compound  theory  remark  result
GaP/In0.0625Al0.9375P on GaAs0.75P0.25(001)  ML-HSE06 with spin–orbit coupling  this method failed a lab check  valence band step from In$_{0.0625}$Al$_{0.9375}$P to GaP 0.6 eV
Mg$_{0.3125}$Hg$_{0.6875}$S/Al$_{0.75}$In$_{0.25}$As heterojunction grown on ZnTe(001)  ML-HSE06 with spin–orbit coupling  this method failed a lab check  valence band step from In$_{0.25}$Al$_{0.75}$As to Hg$_{0.6875}$Mg$_{0.3125}$S -0.6 eV
Al$_{0.8125}$Ga$_{0.1875}$As$_{0.1875}$Sb$_{0.8125}$/Al$_{0.625}$In$_{0.375}$As heterojunction grown on GaSb(001)  ML-HSE06 with spin–orbit coupling  this method failed a lab check  valence band step from In$_{0.375}$Al$_{0.625}$As to Al$_{0.8125}$Ga$_{0.1875}$As$_{0.1875}$Sb$_{0.8125}$ 0.3 eV
Ge$_{0.84375}$Si$_{0.15625}$/Ge$_{0.09375}$Si$_{0.90625}$ heterojunction grown on Si$_{0.25}$Ge$_{0.75}$(001)  ML-HSE06 with spin–orbit coupling  this method failed a lab check  valence band step from Si$_{0.90625}$Ge$_{0.09375}$ to Si$_{0.15625}$Ge$_{0.84375}$ 0.4 eV
AlP$_{0.1875}$As$_{0.8125}$/Zn$_{0.375}$Hg$_{0.625}$Se heterojunction grown on GaAs(110)  ML-HSE06 with spin–orbit coupling  this method failed a lab check  valence band step from Hg$_{0.625}$Zn$_{0.375}$Se to AlAs$_{0.8125}$P$_{0.1875}$ -0.4 eV
AlP$_{0.375}$As$_{0.625}$/InP heterojunction grown on InP(001)  ML-HSE06 with spin–orbit coupling  this method failed a lab check  valence band step from InP to AlAs$_{0.625}$P$_{0.375}$ 0.0 eV
Al$_{0.6875}$In$_{0.3125}$As/GaSb$_{0.125}$As$_{0.875}$ heterojunction grown on AlAs$_{0.55}$Sb$_{0.45}$(001)  ML-HSE06 with spin–orbit coupling  this method failed a lab check  valence band step from GaAs$_{0.875}$Sb$_{0.125}$ to In$_{0.3125}$Al$_{0.6875}$As -0.6 eV
ZnSe0.6875Te0.3125/In0.5Al0.5P on In0.125Al0.875As(001)  ML-HSE06 with spin–orbit coupling  this method failed a lab check  valence band step from In$_{0.5}$Al$_{0.5}$P to ZnSe$_{0.6875}$Te$_{0.3125}$ 0.3 eV
Al$_{0.5625}$Ga$_{0.4375}$As$_{0.9375}$P$_{0.0625}$/Mg$_{0.9375}$Zn$_{0.0625}$S heterojunction grown on GaAs(110)  ML-HSE06 with spin–orbit coupling  this method failed a lab check  valence band step from Zn$_{0.0625}$Mg$_{0.9375}$S to Al$_{0.5625}$Ga$_{0.4375}$As$_{0.9375}$P$_{0.0625}$ 2.4 eV
Ga$_{0.875}$Al$_{0.125}$Sb/AlAs heterojunction grown on InP(001)  ML-HSE06 with spin–orbit coupling  this method failed a lab check  valence band step from AlAs to Al$_{0.125}$Ga$_{0.875}$Sb 1.3 eV
MgS$_{0.4375}$Se$_{0.375}$Te$_{0.1875}$/In$_{0.8125}$Ga$_{0.1875}$As$_{0.5}$P$_{0.5}$ heterojunction grown on InP(001)  ML-HSE06 with spin–orbit coupling  this method failed a lab check  valence band step from In$_{0.8125}$Ga$_{0.1875}$As$_{0.5}$P$_{0.5}$ to MgS$_{0.4375}$Se$_{0.375}$Te$_{0.1875}$ -1.1 eV
In$_{0.1875}$Al$_{0.6875}$Ga$_{0.125}$N/Ga$_{0.875}$Al$_{0.125}$N heterojunction grown on GaN(0001)  ML-HSE06 with spin–orbit coupling  this method failed a lab check  valence band step from Al$_{0.125}$Ga$_{0.875}$N to In$_{0.1875}$Al$_{0.6875}$Ga$_{0.125}$N -0.2 eV
CdSe$_{0.5625}$S$_{0.4375}$/AlSb heterojunction grown on In$_{0.875}$Al$_{0.125}$P(001)  ML-HSE06 with spin–orbit coupling  this method failed a lab check  valence band step from AlSb to CdS$_{0.4375}$Se$_{0.5625}$ -1.6 eV
GaP$_{0.875}$As$_{0.125}$/AlP$_{0.125}$As$_{0.875}$ heterojunction grown on GaAs(001)  ML-HSE06 with spin–orbit coupling  this method failed a lab check  valence band step from AlAs$_{0.875}$P$_{0.125}$ to GaAs$_{0.125}$P$_{0.875}$ 0.4 eV
MgSe$_{0.8125}$S$_{0.1875}$/Ga$_{0.9375}$Al$_{0.0625}$As heterojunction grown on AlAs$_{0.75}$Sb$_{0.25}$(001)  ML-HSE06 with spin–orbit coupling  this method failed a lab check  valence band step from Al$_{0.0625}$Ga$_{0.9375}$As to MgS$_{0.1875}$Se$_{0.8125}$ -2.0 eV
In$_{0.5625}$Al$_{0.1875}$Ga$_{0.25}$As$_{0.8125}$P$_{0.1875}$/GaP$_{0.6875}$As$_{0.3125}$ heterojunction grown on GaP(001)  ML-HSE06 with spin–orbit coupling  this method failed a lab check  valence band step from GaAs$_{0.3125}$P$_{0.6875}$ to In$_{0.5625}$Al$_{0.1875}$Ga$_{0.25}$As$_{0.8125}$P$_{0.1875}$ 0.4 eV
In0.1875Ga0.8125As0.0625Sb0.9375/InAs0.625P0.375 on GaSb(001)  ML-HSE06 with spin–orbit coupling  this method failed a lab check  valence band step from InAs$_{0.625}$P$_{0.375}$ to In$_{0.1875}$Ga$_{0.8125}$As$_{0.0625}$Sb$_{0.9375}$ 0.7 eV
In0.8125Al0.1875As/Al0.75Ga0.25As0.1875Sb0.8125 on InP(001)  ML-HSE06 with spin–orbit coupling  this method failed a lab check  valence band step from Al$_{0.75}$Ga$_{0.25}$As$_{0.1875}$Sb$_{0.8125}$ to In$_{0.8125}$Al$_{0.1875}$As -0.4 eV
In$_{0.3125}$Ga$_{0.6875}$As$_{0.75}$Sb$_{0.25}$/Ge$_{0.03125}$Si$_{0.96875}$ heterojunction grown on InP(001)  ML-HSE06 with spin–orbit coupling  this method failed a lab check  valence band step from Si$_{0.96875}$Ge$_{0.03125}$ to In$_{0.3125}$Ga$_{0.6875}$As$_{0.75}$Sb$_{0.25}$ 0.2 eV
InP/Al$_{0.5625}$Ga$_{0.4375}$As$_{0.375}$Sb$_{0.625}$ heterojunction grown on InP(001)  ML-HSE06 with spin–orbit coupling  this method failed a lab check  valence band step from Al$_{0.5625}$Ga$_{0.4375}$As$_{0.375}$Sb$_{0.625}$ to InP -0.7 eV
Zn$_{0.5}$Mg$_{0.5}$Te$_{0.625}$Se$_{0.375}$/In$_{0.5}$Al$_{0.5}$As$_{0.0625}$P$_{0.9375}$ heterojunction grown on InP(110)  ML-HSE06 with spin–orbit coupling  this method failed a lab check  valence band step from In$_{0.5}$Al$_{0.5}$As$_{0.0625}$P$_{0.9375}$ to Zn$_{0.5}$Mg$_{0.5}$Te$_{0.625}$Se$_{0.375}$ 0.0 eV
Si$_{0.0625}$Ge$_{0.875}$Sn$_{0.0625}$/Ge$_{0.34375}$Si$_{0.65625}$ heterojunction grown on Si$_{0.34375}$Ge$_{0.65625}$(001)  ML-HSE06 with spin–orbit coupling  this method failed a lab check  valence band step from Si$_{0.65625}$Ge$_{0.34375}$ to Si$_{0.0625}$Ge$_{0.875}$Sn$_{0.0625}$ 0.6 eV
GaSb/In$_{0.875}$Al$_{0.125}$As$_{0.75}$Sb$_{0.25}$ heterojunction grown on In$_{0.9375}$Ga$_{0.0625}$P(001)  ML-HSE06 with spin–orbit coupling  this method failed a lab check  valence band step from In$_{0.875}$Al$_{0.125}$As$_{0.75}$Sb$_{0.25}$ to GaSb 0.5 eV
Al$_{0.9375}$Ga$_{0.0625}$As$_{0.75}$P$_{0.25}$/Ga$_{0.75}$Al$_{0.25}$As heterojunction grown on In$_{0.25}$Al$_{0.75}$As(001)  ML-HSE06 with spin–orbit coupling  this method failed a lab check  valence band step from Al$_{0.25}$Ga$_{0.75}$As to Al$_{0.9375}$Ga$_{0.0625}$As$_{0.75}$P$_{0.25}$ -0.5 eV